Surrogate-model predictions

Within surrogate r2SCAN+rVV10, P21/m PbTi3O7(001) on P-31m SrSb2O6(10-11) is found to have a work of separation of 0.9 J/m2.
a cobalt (110) (Fm3̄m)/Zr₃Te (100) (I4̄) junction was studied in surrogate r2SCAN+rVV10, where its work of separation equals 3.4 J/m2.
TaN-terminated ε-TaN-structured tantalum nitride (0001) covered by iron (110) was studied in surrogate r2SCAN+rVV10 (remark: this method has passed no lab check, and failed one on pairs that react), where its work of separation equals 3.1 J/m2.
a Sr₂Nb₅O₉ (001) (P4/mmm)/ditantalum boride (211) (I4/mcm) junction was studied in surrogate r2SCAN+rVV10, where its work of separation equals 2.3 J/m2.
a CaMg₂Bi₂ (0001) (P3̄m1)/barium hexafluorosilicate (112̄0) (R3̄m) junction was studied in surrogate r2SCAN+rVV10, where its work of separation equals 0.5 J/m2.
Pm-3m YB6(110) on Pm-3m RuAl(110) was studied in surrogate r2SCAN+rVV10, where its work of separation equals 3.9 J/m2.
a Nb₃Au (100) (Pm3̄n)/titanium hydride (101) (I4/mmm) junction was studied in surrogate r2SCAN+rVV10, where its work of separation equals 3 J/m2.
Within surrogate r2SCAN+rVV10, a nickel monoboride (010) (Cmcm)/barium orthoplumbate (001) (I4/mmm) junction (remark: this method failed a lab check: work of separation) is found to have a work of separation of 1.2 J/m2.
Within surrogate r2SCAN+rVV10, an AuSn₄ (010) (Ccce)/PdP₂O₆ (010) (Pmna) junction (remark: this method failed a lab check: work of separation) is found to have a work of separation of 0.6 J/m2.
a hafnium diboride (101̄1) (P6/mmm)/Nb₅Te₄ (110) (I4/m) junction was studied in surrogate r2SCAN+rVV10, where its work of separation equals 1.6 J/m2.
Within surrogate r2SCAN+rVV10, a manganese aluminum (001) (P4/mmm)/scandium monotelluride (101̄1) (P6₃/mmc) junction is found to have a work of separation of 2.1 J/m2.
Within surrogate r2SCAN+rVV10, P63/mmc Tm(10-10) on Pm-3m ScPd3(100) is found to have a work of separation of 3.8 J/m2.
a TiAlN₂ (001) (P4/mmm) [rock salt (100)]/MgSe₂ (100) (Pa3̄) junction was studied in surrogate r2SCAN+rVV10 (remark: this method failed a lab check: work of separation), where its work of separation equals 1.4 J/m2.
a Mo₂GaC (0001) (P6₃/mmc)/rubidium auride oxide (110) (Pm3̄m) junction was studied in surrogate r2SCAN+rVV10 (remark: this method failed a lab check: work of separation), where its work of separation equals 0.6 J/m2.
Within surrogate r2SCAN+rVV10, an osmium (0001) (P6₃/mmc)/gadolinium antimonide (100) (Fm3̄m) junction is found to have a work of separation of 3 J/m2.
a ruthenium dioxide (101) (P4₂/mnm)/chromium dioxide (101) (P4₂/mnm) junction was studied in surrogate r2SCAN+rVV10, where its work of separation equals 3.9 J/m2.